1. tetragonal Sm3CoSi3Bi2Pd6 (P4/mbm): ML-DFT-r2SCAN (remark: probably metallic, and in good metals electrons carry most of the heat) minimum lattice thermal conductivity κ_min 0.650 W/(m·K)
2. tetragonal Sr4LaCo2Sb2P6 (P4/nmm): ML-DFT-r2SCAN (remark: probably metallic, and in good metals electrons carry most of the heat) minimum lattice thermal conductivity κ_min 0.676 W/(m·K)
3. trigonal MnGeTeO6 (P312): ML-r²SCAN+U minimum lattice thermal conductivity κ_min 1.45 W/(m·K)
4. cubic Hf7Ta7Ti4In7C8 (F-43m): ML-DFT-r2SCAN (remark: probably metallic, and in good metals electrons carry most of the heat) minimum lattice thermal conductivity κ_min 0.94 W/(m·K)
5. hexagonal InIr6Si4 (P-6m2): ML-DFT-r2SCAN (remark: probably metallic, and in good metals electrons carry most of the heat) minimum lattice thermal conductivity κ_min 0.98 W/(m·K)
6. monoclinic Sc4PSeS2 (P2/m): ML-DFT-r2SCAN (remark: probably metallic, and in good metals electrons carry most of the heat) minimum lattice thermal conductivity κ_min 1.17 W/(m·K)
7. Na2Hf(BrO3)6 (R-3): ML-DFT-r2SCAN minimum lattice thermal conductivity κ_min 0.678 W/(m·K)
8. CuPdP (I41md): ML-DFT-r2SCAN (remark: probably metallic, and in good metals electrons carry most of the heat) minimum lattice thermal conductivity κ_min 0.90 W/(m·K)